These calculated values have been blurred a little, so none is exact.

For P substituting for Si in plane 1 of the interface between Si₀.₅Ge₀.₅ and amorphous Ti₀.₆₂(Si,Ge)0.38 (site 4, 2 Ti and 3 Ge neighbors, sample 1), the E_seg relative to the bulk expected from approximate r2SCAN (VASP, relaxed, force limit: 0.01) is about -1.24 eV.
What does approximate r2SCAN+rVV10 with HSE06 band edges give for the ΔEc (top layer relative to the bottom layer) of PdS2 on GaSe? -0.92 eV.
The ΔEc (top layer relative to the bottom layer) for 1L-PtS₂/1L-PtSSe, according to approximate r2SCAN+rVV10 with HSE06 band edges, is about 0.01 eV.
For the energy at the Si site in bulk Si₀.₇₅Ge₀.₂₅ relative to the main interface site of Tl in place of Ge or Si at the interface of Si0.75Ge0.25 on Si(110) (1.19×10¹⁴ per cm²) (remark: the alloy is an ordered stand-in), approximate HSE06 hybrid DFT yields 0.0 eV.
Entry for the complex formed by Si-site P and C-site F in 4H-SiC: approximate HSE06 hybrid DFT pairing energy (Fermi level at the valence band maximum, energy cost of separating the pair) = about -1.30 eV.
The approximate HSE06 hybrid DFT number for the transition level ε(0/+) measured from the VBM of Pt on Si's site next to S on Si's site in diamond cubic Si (Fd-3m) is 0.38 eV.
We consider InAs0.0625P0.9375/In0.8125Ga0.1875P on InP(001), for which the approximate HSE06 + SOC ΔEc (second layer relative to the first layer) is about -0.06 eV.
The table lists the approximate r2SCAN meta-GGA metastable transition level ε(-/0) measured from the VBM for the complex formed by O-site F and O-site F in ordered Hf₀.₅Zr₀.₅O₂ (Pc, an ordered alloy) as 4.68 eV.
Going by approximate r2SCAN meta-GGA, the energy of the lowest-lying structure found with net charge -3 and pair distance 4.02 Å, referenced to the closest pair for the complex formed by O-site N and Hf-site Ba in baddeleyite-type HfO₂ should be -0.20 eV.
As for P-4m2 InGaAs2(112) [zincblende (110)] on F-43m BAs(110), the ΔEv (film relative to the substrate) with approximate r2SCAN+rVV10 with HSE06 band edges comes out at 0.1 eV.
According to approximate r2SCAN meta-GGA, the vacancy–solute binding energy (positive values indicate attraction) for Vac_W-mediated Cu_W diffusion in W (Im3̄m, bcc) equals about 0.3 eV.
Based on approximate r2SCAN+rVV10 with HSE06 band edges, the ΔEv (bottom layer relative to the top layer) for 1L-Mo₀.₅W₀.₅Te₂/1L-WS₂ (remark: this method failed a lab check: barrier for holes) is estimated at about -0.71 eV.
The approximate r2SCAN+rVV10 with HSE06 band edges prediction for the ΔEv (film relative to the substrate) of the P4₂/nmc ZrO₂(100)/P4₂/mnm GeO₂(100) interface is 2.72 eV.
The approximate r2SCAN meta-GGA result for the diffusion activation energy Q of Vac_Cu-mediated Mo_Cu diffusion in Cu (Fm3̄m, fcc) is about 1.94 eV.
Here the max. ETS over solute jumps for Vac_Al-mediated Zr_Al diffusion in AlAs (aluminum arsenide) (F4̄3m, zinc-blende, doubly negative) is given by approximate HSE06 hybrid DFT as about 0.81 eV.
For the β-Al₀.₂₅In₀.₂₅Ga₁.₅O₃/β-Ga₂O₃ heterojunction on a (001) β-Al₀.₂₅Ga₁.₇₅O₃ substrate, approximate dielectric-dependent hybrid + SOC gives the ΔEc (second layer relative to the first layer) as about -0.14 eV.
For reference, the approximate HSE06 hybrid DFT pairing energy (Fermi level in the middle of the gap, energy cost of separating the pair) for Sc on Hf's site next to Y on Hf's site in HfZrO4 (Pc, an ordered alloy) is about -0.5 eV.
For a system consisting of the S-on-Ge defect in atomic layer 5 (site 8, next to 1 Ge and 3 Si atoms) of the Si₀.₅Ge₀.₅/amorphous Ti₀.₅₀(Si,Ge)0.50 junction, wide sample 3, the approximate r2SCAN (Ansatz, on VASP's structure) change in electron barrier height (ΔΦB,n) is about -0.50 eV.
